ML estimates for known or invented materials:

[ML-r2SCAN] crystalline Ta₃Ni in contact with a-Al₂O₃ (remark: a learned potential made the glass; this method failed a lab check): effective work function of the metal on the dielectric = 4.0 eV
[ML-r2SCAN] crystalline Ti3HfC4 on amorphous HfO2 (remark: a learned potential made the glass; this method failed a lab check): effective work function of the metal on the dielectric = 4.8 eV